Within ML-r²SCAN+U+rVV10, Ni7SiC16 (P-3m1) is found to have a predicted energy band gap of 0.00 eV.
Within ML-HSE06 with spin-orbit coupling, Sn3Te2S4 (No. 136) is found to have a predicted energy band gap of 0.46 eV.
Within ML-r²SCAN and r²SCAN+rVV10, Te3SeO8 (P-1) is found to have a static dielectric constant κ of 17.9.
PrZrRh (No. 62) was studied in ML-DFT-r2SCAN, where its shear modulus equals 23.1 GPa.
Within ML-HSE06 with spin–orbit coupling, the In0.3125Ga0.6875As0.375Sb0.625/InxGa1−xSb (x = 0.1875) heterojunction on a (001) Al0.25Ga0.75Sb substrate (remark: this method failed a lab check) is found to have a conduction band discontinuity ΔEc (positive if higher in In0.1875Ga0.8125Sb) of 0.35 eV.
melt-quenched amorphous 63.5B2O3·26.1GeO2·10.4Al2O3 was studied in ML-r²SCAN with HSE06's shift (remark: a learned potential made the glass; this method failed a lab check), where its predicted Tauc optical gap equals 6.32 eV.
Within ML-r²SCAN+rVV10, a neutral S vacancy in Cs2LaLuS4 (P-3m1) (S-rich) is found to have a formation energy of 5.11 eV.
ZrTa2 (No. 164) was studied in ML-r²SCAN+D4, where its bulk modulus B equals 152 GPa.
Within ML-DFT-r2SCAN, Na8Hf3Te3CSe2O19 (P-1) (remark: without LO-TO splitting) is found to have a maximum zone-center phonon frequency (no LO-TO splitting) of 1306 cm⁻¹.
Within an ML model of a learned potential, amorphous Ge37Al22As15Te26 is found to have a mass density of 4.75 g cm⁻³.
melt-quenched amorphous 67.5TiO2·24.5Ta2O5·7.9Ga2O3 was studied in ML-r²SCAN+rVV10 (remark: a learned potential made the glass), where its E-modulus equals 103 GPa.
V_N (q = 0) in Ti3N2 (No. 12) (N-rich) was studied in ML-DFT-r2SCAN, where its formation energy equals 4.04 eV.